Estimates, from a fitted model

For each compound: ML-estimated longitudinal sound velocity [km/sec]; ML-estimated formation enthalpy [eV atom⁻¹]; ML-estimated total thermal conductivity [W m⁻¹ K⁻¹]; ML-estimated Debye temperature [K]
Ca8Zn12.63Cu5.37As28 [No. 223] = 4.39 -0.52 2.10 271
Mg2Si0.078Sn0.6Ge0.312Bi0.01 = 5.3 -0.30 3.05 386
LuNi0.96PPd0.04 = 4.93 -1.2 10.6 335
Zr0.94Ce0.06 [No. 194] = 4.37 -0.07 11.8 243
CsBaI3 = 2.25 -2.0 0.56 113
ClIrSb = 4.01 -0.57 7.2 243
Fe0.96Ni0.04 = 5.8 0.02 64 453
V2AlNi [No. 194] = 6.5 -0.31 15.5 459
Ga4SiO8 [No. 12] = 7.4 -2.5 8.8 605
ZrGaAgTe2S2 = 3.37 -0.9 0.75 191
Ti2AlC0.74N0.26 = 8.7 -0.8 30.1 700
Ti3InSnN = 5.7 -0.9 4.82 361
La3Mn2Cu6 = 3.69 -0.12 10.5 208
As4Te3 = 3.35 -0.06 1.12 204
BaRhSb = 3.65 -0.8 8.3 200
Ge0.87Ni0.0375Mn0.0125Sb0.08Te = 3.17 -0.19 1.10 202
MgNi2Se3 = 4.40 -0.65 2.27 263
Ba(HS)2 = 3.39 -1.1 2.27 203
Ti4ZrSn3 = 5.3 -0.54 4.47 336
lithium potassium molybdate (KLiMoO4) = 3.94 -2.3 1.95 288
Hf3SiC2 = 5.7 -1.0 28.8 461
Zr1.12Ir0.833Rh0.147Sb0.9 = 4.78 -1.0 6.0 291
SrMg(SiO3)2 = 7.2 -3.3 4.24 592
B3ClO4 = 5.9 -2.4 6.5 446
TiNi0.99Co0.01Sb [No. 216] = 5.3 -0.56 7.8 350
Ti3GaCN = 8.1 -1.2 18.7 655
FeGe2MnZr = 5.5 -0.51 4.50 399
Ni2Yb3Zr = 3.18 -0.30 8.2 182
K3Al20Sn14 = 4.22 -0.09 11.1 251
Ba3Na2Lu3O13 = 4.66 -2.6 1.48 327
Tl0.75Cu0.25InTe2.04 = 2.57 -0.37 0.434 147
Pr11Pd4Mg9 = 3.44 -0.42 5.5 192